crystal; space group; theory; reflectivity for light of wavelength 633 nm [%]
LuMnGe2; Pbam, no. 55; ML-r2SCAN meta-GGA; 49
Dy3Y6Al5FeCu6; P3m1, no. 156; ML-r2SCAN meta-GGA; 54
Nb2PtP; P21/m, no. 11; ML-r2SCAN meta-GGA; 55
HfSn2; I4/m, no. 87; ML-r2SCAN meta-GGA; 58
SrAu2Pt; P63/mmc; ML-r2SCAN meta-GGA; 51
La2RhAl; P21/m; ML-r2SCAN meta-GGA; 55
VLaBi; I4mm, no. 107; ML-r2SCAN meta-GGA; 45
CaSc4Au5; P4/mmm; ML-r2SCAN meta-GGA; 50
Mg5Ni4Ag; P4/mmm, no. 123; ML-r2SCAN meta-GGA; 62
CaRh3Ga2; P6/mmm, no. 191; ML-r2SCAN meta-GGA; 65
Ca5TaTi6SnIr7; I4/mcm, no. 140; ML-r2SCAN meta-GGA; 46
Y3ScPd4; Pmmm, no. 47; ML-r2SCAN meta-GGA; 59
Zr6Os7Ga16; Fm-3m, no. 225; ML-r2SCAN meta-GGA; 56
Ba3Ca12Mg; P4/mmm; ML-r2SCAN meta-GGA; 70
Hf8SiPRu10; P2/m, no. 10; ML-r2SCAN meta-GGA; 50
Ca6Mg3Al7Cu2Pt10; C2/m, no. 12; ML-r2SCAN meta-GGA; 66